1. Er3 Y3 Zn2 (Pmmm): ML-DFT-r2SCAN plasma frequency 2.52 eV
2. Cr4 Hf1 Ta1 (F-43m): ML-DFT-r2SCAN formation energy from the elements 0.09 eV atom⁻¹